At the ML-r²SCAN level, Cu/Ge site exchange in La3Cu4Ge2 (space group P-62m) (charge: 0) shows a defect formation energy E_form of a closely spaced antisite pair of 0.53 eV.
According to ML-r²SCAN, Co/Pd site exchange in ZrCo4Pd (space group F-43m) (charge: 0) has a defect formation energy E_form of a closely spaced antisite pair of 0.11 eV.
According to ML-r²SCAN, Ag/Cu site exchange in AgCuSb2S4 (space group I-4) (charge: 0) has a defect formation energy E_form of a closely spaced antisite pair of 0.08 eV.
At the ML-r²SCAN level, Y/Pd site exchange in Y2Pd7 (space group R-3m) (charge: 0) shows a defect formation energy E_form of a closely spaced antisite pair of 1.86 eV.
At the ML-r²SCAN+rVV10 level, Cd/Mn site exchange in Hg2Cd2MnTe5 (space group I-4m2) (charge: 0) shows a defect formation energy E_form of a closely spaced antisite pair of -0.03 eV.
At the ML-r²SCAN level, Co/Ni site exchange in Y13Mg2CoNiIr4 (space group R-3m) (charge: 0) shows a defect formation energy E_form of a closely spaced antisite pair of 0.00 eV.
At the ML-r²SCAN level, As and Ru on each other's sites in RuAs2 (space group Pnnm) (charge: 0) shows a defect formation energy E_form of a closely spaced antisite pair of 5.41 eV.
At the ML-r²SCAN level, As/O site exchange in As3O (space group P-4m2) (charge: 0) shows a defect formation energy E_form of a closely spaced antisite pair of 1.52 eV.
At the ML-r²SCAN level, N/Sc site exchange in Sc3N3C (space group Cmcm) (charge: 0) shows a defect formation energy E_form of a closely spaced antisite pair of 9.81 eV.
At the ML-r²SCAN level, As/Si site exchange in Te11Si18As3 (space group P1) (charge: 0) shows a defect formation energy E_form of a closely spaced antisite pair of 0.05 eV.
At the ML-r²SCAN level, Ca and Sr on each other's sites in Sr6Ca3Al7W2N17 (space group P21) (charge: 0) shows a defect formation energy E_form of a closely spaced antisite pair of 0.02 eV.
According to ML-r²SCAN, Li/Ga site exchange in LiZnGaAs2 (space group P-4m2) (charge: 0) has a defect formation energy E_form of a closely spaced antisite pair of 0.84 eV.
At the ML-r²SCAN+rVV10 level, Sb/La site exchange in La6Mg4Sb5 (space group P-31m) (charge: 0) shows a defect formation energy E_form of a closely spaced antisite pair of 3.78 eV.
At the ML-r²SCAN+rVV10 level, Pt/Cl site exchange in C16H26Cl4N2O8Pt (space group P-1) (charge: 0) shows a defect formation energy E_form of a closely spaced antisite pair of 2.71 eV.
According to ML-r²SCAN, Hf/Zr site exchange in Hf2ZrBe6 (space group P6/mmm) (charge: 0) has a defect formation energy E_form of a closely spaced antisite pair of -0.02 eV.
According to ML-r²SCAN, Rh/Ir site exchange in LaRhIr3 (space group I4mm) (charge: 0) has a defect formation energy E_form of a closely spaced antisite pair of -0.27 eV.
According to ML-r²SCAN, Y/Pd site exchange in Y6Pd2Si (space group P-62m) (charge: 0) has a defect formation energy E_form of a closely spaced antisite pair of 2.07 eV.
According to ML-r²SCAN, O/S site exchange in Y2O2S (space group P-3m1) (charge: 0) has a defect formation energy E_form of a closely spaced antisite pair of 3.67 eV.
According to ML-r²SCAN, La and In on each other's sites in MgInLaO4 (space group Imma) (charge: 0) has a defect formation energy E_form of a closely spaced antisite pair of 0.61 eV.
At the ML-r²SCAN+rVV10 level, Mg/As site exchange in Mg3Si6As8 (space group P4332) (charge: 0) shows a defect formation energy E_form of a closely spaced antisite pair of 2.90 eV.
At the ML-r²SCAN level, S/La site exchange in LaS (space group P63/mmc) (charge: 0) shows a defect formation energy E_form of a closely spaced antisite pair of 8.30 eV.
According to ML-r²SCAN+U, Gd/Li site exchange in GdLiMo3 (space group Pnma) (charge: 0) has a defect formation energy E_form of a closely spaced antisite pair of 0.92 eV.
At the ML-r²SCAN level, In/Ca site exchange in CaIn2Pt (space group Cmcm) (charge: 0) shows a defect formation energy E_form of a closely spaced antisite pair of 1.46 eV.
At the ML-r²SCAN level, Mg and Ni on each other's sites in Nd2MgNi2 (space group P4/mbm) (charge: 0) shows a defect formation energy E_form of a closely spaced antisite pair of 1.05 eV.